Surrogate-model predictions

ML-HSE06 run on 4H-SiC, first-neighbour pair formed by Se substituting for Si and P on the Si sublattice finished: complex binding energy with E_F at mid-gap = -0.67 eV
ML-predicted HSE06 run on monoclinic HfO2, In on Hf's site next to K on Hf's site (remark: shallow levels aren't counted) finished: charge transition level (-2/-4) below the conduction band minimum = 3.4 eV
ML-estimated HSE06 run on monoclinic ZrO2, S_O-Sr_Zr pair (remark: shallow levels aren't counted) finished: 0/-2 level relative to the VBM = 2.46 eV